rhombohedral InGaZnO4(11-20) covered by tetragonal HfO2(001)
functional: ML-r²SCAN+rVV10
remark: this method failed a lab check
separation work: 1.39 J/m^2

NaCl-type NdS(100) covered by α-SrBr2(110)
functional: ML-r²SCAN+rVV10
remark: this method failed a lab check
separation work: 0.63 J/m^2

orthorhombic ScGe(111) covered by anti-Ruddlesden–Popper Ca4Bi2O(001)
functional: ML-r²SCAN+rVV10
remark: this method failed a lab check
separation work: 0.89 J/m^2

rock-salt MgO(100) covered by bcc Li(100)
functional: ML-r²SCAN+rVV10
remark: this method failed a lab check
separation work: 0.57 J/m^2

F-43m InSb(110) on P63mc CdSe(11-20)
functional: ML-r²SCAN+rVV10
remark: this method failed a lab check
separation work: 0.59 J/m^2

orthorhombic HfSi(001) covered by hexagonal Ti(0001)
functional: ML-r²SCAN+rVV10
remark: this method failed a lab check
separation work: 3.83 J/m^2

cubic CrN(100) covered by tetragonal AlInAs2(112) [zincblende (110)]
functional: ML-r²SCAN+rVV10
remark: this method failed a lab check
separation work: 0.90 J/m^2

monoclinic AlGa3N4(010) [wurtzite (11-20)] covered by cubic Si(111)
functional: ML-r²SCAN+rVV10
remark: this method failed a lab check
separation work: 2.48 J/m^2

tetragonal AgGaSe2(110) covered by hexagonal CuScO2(11-20)
functional: ML-r²SCAN+rVV10
remark: this method failed a lab check
separation work: 0.92 J/m^2

spinel MgSc2S4(100) covered by hexagonal AlB2(10-12)
functional: ML-r²SCAN+rVV10
remark: this method failed a lab check
separation work: 1.19 J/m^2

cubic CaSe(100) covered by cubic CoSi(100)
functional: ML-r²SCAN+rVV10
remark: this method failed a lab check
separation work: 1.02 J/m^2

cubic GaAs(110) covered by cubic FeCo(110)
functional: ML-r²SCAN+rVV10
remark: this method failed a lab check
separation work: 2.45 J/m^2

cubic SnTe(100) covered by rutile IrO2(110)
functional: ML-r²SCAN+rVV10
remark: this method failed a lab check
separation work: 1.76 J/m^2

P63/mmc Sr(0001) on Pnma Sb2Se3(100), fit 2
functional: ML-r²SCAN+rVV10
remark: this method failed a lab check
separation work: 2.09 J/m^2

cubic CdS(100) covered by cubic Laves phase YNi2(110), coincidence cell 2
functional: ML-r²SCAN+rVV10
remark: this method failed a lab check
separation work: 2.76 J/m^2

β-SiB3(010) covered by cubic TiN(100)
functional: ML-r²SCAN+rVV10
remark: this method failed a lab check
separation work: 1.57 J/m^2

hcp Tl(0001) covered by cubic SrN2O6(110), coincidence cell 4
functional: ML-r²SCAN+rVV10
remark: this method failed a lab check
separation work: 0.35 J/m^2

cubic Li3Sb(110) covered by orthorhombic HfGeTe4(010)
functional: ML-r²SCAN+rVV10
remark: this method failed a lab check
separation work: 0.44 J/m^2

hexagonal BaAgP(0001) covered by hexagonal WS2(0001)
functional: ML-r²SCAN+rVV10
remark: this method failed a lab check
separation work: 0.59 J/m^2

cubic MgAl2O4(100) covered by tetragonal LaOCl(001)
functional: ML-r²SCAN+rVV10
remark: this method failed a lab check
separation work: 1.69 J/m^2

orthorhombic Bi2SiO5(110) covered by cubic NbO(100)
functional: ML-r²SCAN+rVV10
remark: this method failed a lab check
separation work: 2.84 J/m^2

triclinic CaGe2O5(10-1) covered by fcc Co(110)
functional: ML-r²SCAN+rVV10
remark: this method failed a lab check
separation work: 1.89 J/m^2

fcc Au(111) covered by cubic MgS(100), coincidence cell 2
functional: ML-r²SCAN+rVV10
remark: this method failed a lab check
separation work: 0.79 J/m^2

monoclinic ZrO2(111) covered by C49 ZrSi2(001), coincidence cell 2
functional: ML-r²SCAN+rVV10
remark: this method failed a lab check
separation work: 1.23 J/m^2